Machine-learning estimates, not calculations

α-Al2O3, Mg_Al substitution beside Cu substituting for Al by ML-HSE06 (remark: shallow levels aren't counted) => transition level above valence band (0/-1) 1.02 eV
α-quartz SiO2, nearest-neighbor pair of Si in place of one O atom and B on the Si site by surrogate HSE06 => binding energy with pair and constituents neutral 3.78 eV
2H-MoS2, complex of a single Si atom replacing Mo and C at a site normally held by S at nearest-neighbour separation by surrogate HSE06 => binding energy (positive if they attract) (C_S(-1) + Si_Mo(-1) → C_S–Si_Mo(-2)) 0.49 eV
InGaZnO4 [P2/m], substitutional Si on the In sublattice paired with a Sn atom occupying a Zn site, an ordered alloy by ML-HSE06 => association energy for Si_In(+1) + Sn_Zn(+2) → Si_In–Sn_Zn(+3) -0.4 eV
SiC, Sn_C–V_C pair carrying total charge 0, 3C by ML-predicted r2SCAN => migration enthalpy 6.42 eV
C, As atom at an interstitial site [-1], diamond-cubic by ML-estimated r2SCAN => diffusion barrier 5 eV
HfZrO4 [Pc], K_Hf-Sr_Zr complex, an ordered alloy by estimated HSE06 => binding energy (positive if they attract) (K_Hf(-1) + Sr_Zr(-2) → K_Hf–Sr_Zr(-3)) 0.31 eV
wurtzite GaN, nearest-neighbor pair of a V_Ga vacancy and a Ga_N substitution by ML-HSE06 => binding energy for Ga_N(+1) + v_Ga(0) → Ga_N–v_Ga(+1) 6.76 eV